Estimates, from a fitted model

Columns: ML-estimated room-temperature resistivity [μΩ cm]; ML-estimated Debye temperature [kelvin]; ML-estimated atomic volume [Å³]; ML-estimated thermal conductivity [W m⁻¹ K⁻¹]; ML-estimated enthalpy of formation ΔH_f [eV/atom]
indium vanadium antimonide InV4Sb8: 150 255 21.5 1.61 -0.20
intermetallic TbIrGa3: 66 271 17.86 13.2 -0.72
tantalum titanium carbide Ta0.4Ti0.6C0.994: 31 713 10.65 38.1 -0.94
intermetallic Ni0.95Pd0.05: 5.1 445 11.13 148 -0.02
chromium nitride Cr3N2: 100 676 9.32 14.0 -0.52
manganese germanide Mn2Ge: 230 360 13.61 7.0 -0.18
CeFe2Te2: 390 215 22.2 1.95 -0.70
nickel germanide Ni2Ge: 38 339 11.61 22.0 -0.31
HoSnPdPt: 59 219 19.07 13.8 -1.00
neodymium iridium arsenide NdIr2As2: 100 265 17.85 10.7 -0.84
Ti2Rh3: 71 348 14.35 12.7 -0.76
Y0.08Yb0.92B12: 43 886 8.01 32.9 -0.31
titanium lithium germanide Ti6Li16Ge7: 150 405 15.81 2.46 -0.43
NdB2Rh2N: 77 379 12.48 15.8 -0.82
intermetallic PrCuBi2: 42 178 25.4 18.8 -0.62
nickel platinum oxide NiPtO2: 9 364 10.62 74 -0.89